Formula; Space group; Case; Functional; Remark; Result
P21/m HfTe3(001) on I-42m Cu2ZnGeS4(001); -; -; ML-r2SCAN+rVV10; this method failed a lab check; interfacial work of separation 0.47 J/m^2
glassy silicon boron aluminum oxide (B/(Si+B+Al) = 0.16, Al/(Si+B+Al) = 0.04); -; -; ML-r2SCAN+rVV10; a learned potential made the glass; Young's modulus of elasticity 58 GPa
Li3Mg2F7; Cmc21; -; ML-DFT-r2SCAN; -; ΔH_f -3.47 eV atom⁻¹
AlP0.5625Sb0.4375/In0.25Al0.75P on InP0.6875Sb0.3125(001); -; -; ML-HSE06 + SOC; this method failed a lab check; valence-band edge of AlP0.5625Sb0.4375 above that of In0.25Al0.75P 0.35 eV
ScGa2O5; Cc; -; ML-r2SCAN+U and HSE06; -; electronic part of the relative permittivity (ε_el) 3.70
PrHg(100)/Ti(0001); -; -; ML-r2SCAN+rVV10; this method failed a lab check; interfacial work of separation 2.80 J/m^2
Ca2ZnSi2; C2/m, #12; -; ML-DFT-r2SCAN; -; predicted bandgap 0.00 eV
ordered Ba0.75Ca0.25Pt2; R3m, #160; -; ML-DFT-r2SCAN; -; G-modulus 47.1 GPa
Ca4Zn3; R-3m, #166; (0001)-oriented surface; ML-DFT-r2SCAN; -; surface energy per unit area 0.53 J/m^2
Ru(0001)/1L GaSe contact; -; -; ML-r2SCAN+rVV10 with HSE06 band edges; this method failed a lab check; n-type Schottky barrier 0.90 eV
CsScP2S7; P-43m, #215; -; ML-DFT-HSE06; -; predicted bandgap 3.18 eV
CsSmTe2; R-3m; -; ML-r2SCAN+rVV10; without LO-TO splitting; ω_max(Γ) 146 cm-1